These calculated values have been blurred a little, so none is exact.

For substitutional gallium next to substitutional selenium (Ga_Si–Se_Si) in silicon, the E_rel (lowest found at r = 5.45 Å, q = +1, zero at the nearest pair) at the approximate DFT-r2SCAN level of theory is about 0.9 eV.
For the GaP/Si(001) heterojunction with Li incorporated interstitially at the interface (1.69×10¹⁴ per cm²), approximate DFT-HSE06 gives the E(solute at interface) − E(solute in bulk GaP) as -0.4 eV.
Property: complex binding energy (energy released on pairing) for F_O^+ + Hf_Al^- ⇌ (F_O-Hf_Al)^0; system: fluorine incorporated on the oxygen sublattice next to hafnium incorporated on the aluminum sublattice (F_O–Hf_Al) in theta-aluminum oxide; approximate DFT-r2SCAN value: 0.8 eV.
Q: What is the approximate r2SCAN+rVV10 separation work for a monoclinic Pd5B2 (11-1)/monoclinic ZrTe3 (001) stack? A: 1.03 J/m².
